Learned estimates of DFT results for possibly hypothetical materials (not first-principles results)

According to ML-r2SCAN with HSE06 band edges, a vanadium dopant on a zinc site in ZnSnF6 (R-3, no. 148) (in the growth that favours it most) (remark: further charges may be stable) has a midgap formation energy of -0.99 eV.
At the ML-r2SCAN+rVV10 level, KInTe2(001) (C2/c, no. 15) shows an ionisation energy of 5.19 eV.
According to ML-r2SCAN+U and HSE06, YTaO4 (I41md) has a total (electronic + ionic) dielectric constant of 41.8.
According to ML-r2SCAN+rVV10 with HSE06 band edges, KZnF3 (110)/CaHI (001), fit 2 has a valence band lineup (KZnF3 measured from CaHI) of -2.52 eV.
According to ML-r2SCAN+rVV10, YN (100)/ThCl4 (101) (remark: this method failed a lab check) has an ideal work of separation (W_sep) of 0.42 J/m^2.
According to ML-r²SCAN, Mg2SiGeSb3P (C2, no. 5) (remark: without LO-TO splitting) has a highest phonon wavenumber at q = 0 (without LO–TO splitting) of 416 1/cm.
According to ML-HSE06, K4CrTe4 (I-42m) has an estimated band gap of 0.83 eV.
At the ML-r2SCAN+rVV10 with HSE06 band edges level, interstitial Cs in CsPSe2 (Pbca) (in the growth that favours it most) (remark: further charges may be stable) shows a midgap formation energy of 2.51 eV.
At the ML-r²SCAN level, ErCrCoC2(101) (P4/nmm, no. 129) shows a surface energy σ of 2.12 J/m^2.
At the ML-r²SCAN level, TlInO2 (R-3m, no. 166) (remark: without LO-TO splitting) shows a highest phonon wavenumber at q = 0 (without LO–TO splitting) of 502 1/cm.
At the ML-r2SCAN+D3 level, a-S53Ge22As14Si11 (remark: a learned potential made the glass) shows a formation energy per atom (ΔEf) of -0.30 eV atom⁻¹.
At the ML-r²SCAN level, Ca4Se8Te7 (P2_1/m, no. 11) shows a ΔHf of -0.90 eV atom⁻¹.
According to ML-r2SCAN+U, with HSE06's ε∞, Sr3LuFe7O15 (R3c, no. 161) has a total (electronic + ionic) dielectric constant of 17.7.
At the ML-r2SCAN+rVV10 with HSE06 band edges level, Fd-3m MgAl2O4(100) on P63/mmc LaSeF(0001) shows a valence band lineup (MgAl2O4 measured from LaSeF) of -2.59 eV.
According to ML-r²SCAN, a-SnO2–Al2O3–ZnO (51.5 mol% SnO2, 19.8 mol% Al2O3, 28.7 mol% ZnO) (remark: a learned potential made the glass) has a static relative permittivity of 12.7.
At the ML-r2SCAN+rVV10 with HSE06 band edges level, cubic ZnS (110)/CuInSe2 (101) shows a valence band lineup (ZnS measured from CuInSe2) of -1.16 eV.